- BaMgPuO6 in C2, temperature: 300 K: ML-r2SCAN+U κ_L (isotopically pure) 2.56 W m⁻¹ K⁻¹
- Mg2Nb2Cr3 in R-3m: ML-r2SCAN meta-GGA bulk modulus K 76 GPa
- Y2NiGa7 in P4mm: ML-r2SCAN meta-GGA bulk modulus K 90 GPa
- BaPd3Zn9 in C2/m: ML-r2SCAN meta-GGA plasma energy ħω_p 4.60 eV
- Y2Al3BiO9 in P-1, at 300 K: ML-r2SCAN meta-GGA κ_L (isotopically pure) 3.8 W m⁻¹ K⁻¹
- Mg9Mo12(OH)2S24Cl16 in P3, Se_S: an ML model of the study of a defect (r2SCAN+rVV10, against HSE06's band edges) (remark: further charges may be stable) energy of formation of the defect with the Fermi energy at the gap centre, in the growth limit that favours it 0.23 eV
- amorphous Ca72Si6B16Ti6: ML-r2SCAN meta-GGA (remark: a learned potential made the glass) E_form -0.03 eV per atom
- BaSrMgSb2 in Cmc21: ML-r2SCAN+rVV10 m_h* 0.45 mₑ